Estimates from a network trained on simulations for known or invented materials.

With ML-r2SCAN+rVV10, we obtain for melt-quenched amorphous silicon tin magnesium oxide (Sn/(Si+Sn+Mg) = 0.28, Mg/(Si+Sn+Mg) = 0.05) (remark: a learned potential made the glass) a mass density (ρ) of 3.36 g/cm3.